Machine-learning estimates, not calculations

Q: What does estimated r2SCAN+rVV10 give for La(001) on CoSi2(110) (fluorite structure) (remark: this method has passed no lab check, and failed one on pairs that react)?
A: The work of separation is 3.1 J m⁻².